Estimates for ideal, clean interfaces

According to estimated r2SCAN+rVV10, R3m ZrCl2(0001) on P42/mnm TiO2(110) has an ideal work of separation (W_sep) of 0.3 J m⁻². At the estimated r2SCAN+rVV10 level, Nb(111)/CaGa2As2(10-14) (remark: this method failed a lab check: work of separation) shows an ideal work of separation (W_sep) of 2.4 J m⁻². According to estimated r2SCAN+rVV10, Pm-3m NiAl(111) on Pnnm InS(101) (remark: this method failed a lab check: work of separation) has an ideal work of separation (W_sep) of 1.6 J m⁻². At the estimated r2SCAN+rVV10 level, Pnma SnSe(100) on P63/mmc CaIn2P2(10-12) shows an ideal work of separation (W_sep) of 0.9 J m⁻². According to estimated r2SCAN+rVV10, CaCN2(01-12)/TiPtGe(110) has an ideal work of separation (W_sep) of 1.2 J m⁻². At the estimated r2SCAN+rVV10 level, P6/mmm TaB2(10-11) on Fm-3m Na2O(110) (remark: this method failed a lab check: work of separation) shows an ideal work of separation (W_sep) of 1.2 J m⁻². According to estimated r2SCAN+rVV10, Ag(110)/TaIr3(100) has an ideal work of separation (W_sep) of 3.6 J m⁻². At the estimated r2SCAN+rVV10 level, Pm-3m YB6(110) on Fm-3m CsH(100) (remark: this method failed a lab check: work of separation) shows an ideal work of separation (W_sep) of 1.1 J m⁻². At the estimated r2SCAN+rVV10 level, I4/mmm In(001) on P-1 Fe3Al2Si3(001) (remark: this method failed a lab check: work of separation) shows an ideal work of separation (W_sep) of 2.3 J m⁻². At the estimated r2SCAN+rVV10 level, YP(100)/NaCl(100) (remark: this method failed a lab check: work of separation) shows an ideal work of separation (W_sep) of 0.8 J m⁻². At the estimated r2SCAN+rVV10 level, HfH2(112)/ZnGa2O4(110) (remark: this method failed a lab check: work of separation) shows an ideal work of separation (W_sep) of 2.3 J m⁻². According to estimated r2SCAN+rVV10, PaN(100)/cubic La(111) has an ideal work of separation (W_sep) of 2.1 J m⁻². At the estimated r2SCAN+rVV10 level, Pnma Ca2SiO4(100) on Fm-3m AgBr(110) shows an ideal work of separation (W_sep) of 0.7 J m⁻². At the estimated r2SCAN+rVV10 level, P63/mmc AuSn(10-10) on P6/mmm SrPd5(11-21) shows an ideal work of separation (W_sep) of 2.4 J m⁻². According to estimated r2SCAN+rVV10, AlGa3N4(010) [wurtzite (11-20)]/K3P(10-10) has an ideal work of separation (W_sep) of 0.8 J m⁻². At the estimated r2SCAN+rVV10 level, Rb2P3(001)/SiC(110) (F-43m) shows an ideal work of separation (W_sep) of 0.5 J m⁻². According to estimated r2SCAN+rVV10, Im-3m Nb(111) on P6/mmm YSi2(11-20) has an ideal work of separation (W_sep) of 3.1 J m⁻². At the estimated r2SCAN+rVV10 level, P63/mmc InSe(0001) on P63mc PbI2(0001) [4H polytype] shows an ideal work of separation (W_sep) of 0.2 J m⁻². At the estimated r2SCAN+rVV10 level, C2/m GaTe(20-1) on R-3m NaRhO2(0001) shows an ideal work of separation (W_sep) of 0.5 J m⁻². According to estimated r2SCAN+rVV10, Au(111)/Au2O3(010) (remark: this method failed a lab check: work of separation) has an ideal work of separation (W_sep) of 1.9 J m⁻². At the estimated r2SCAN+rVV10 level, TiSi2(001) (Fddd)/monoclinic MoO2(10-1) shows an ideal work of separation (W_sep) of 2.3 J m⁻². At the estimated r2SCAN+rVV10 level, Pmc21 ScAlN2(010) [wurtzite (10-10)] on Fddd Sc2Te3(001) shows an ideal work of separation (W_sep) of 1.2 J m⁻². At the estimated r2SCAN+rVV10 level, Fd-3m MgCu2(100) on Cmmm CdUO4(010) (remark: this method failed a lab check: work of separation) shows an ideal work of separation (W_sep) of 1.7 J m⁻². At the estimated r2SCAN+rVV10 level, P63/mmc Re(0001) on P63/mmc MnSb(10-10) shows an ideal work of separation (W_sep) of 2.7 J m⁻². At the estimated r2SCAN+rVV10 level, Rh(100)/AgAuF4(100) (remark: this method failed a lab check: work of separation) shows an ideal work of separation (W_sep) of 2.3 J m⁻². At the estimated r2SCAN+rVV10 level, BaO2(001)/La3TaO7(100) shows an ideal work of separation (W_sep) of 0.7 J m⁻². According to estimated r2SCAN+rVV10, InTe(100)/ScGe2(010) has an ideal work of separation (W_sep) of 1.2 J m⁻². At the estimated r2SCAN+rVV10 level, TmMg(100)/YAg(110) shows an ideal work of separation (W_sep) of 2.1 J m⁻². At the estimated r2SCAN+rVV10 level, MgSb2O6(100)/OsSi(100) shows an ideal work of separation (W_sep) of 2.9 J m⁻². At the estimated r2SCAN+rVV10 level, a Sc(0001) coating on Mo-terminated Mo3Si(110) (remark: this method has passed no lab check, and failed one on pairs that react) shows a separation work of 4 J m⁻². According to estimated r2SCAN+rVV10, PrScO3(100)/cubic CdS(110) has an ideal work of separation (W_sep) of 1.1 J m⁻². At the estimated r2SCAN+rVV10 level, Mo5Si3(100)/BeS(100) (remark: this method failed a lab check: work of separation) shows an ideal work of separation (W_sep) of 2.1 J m⁻².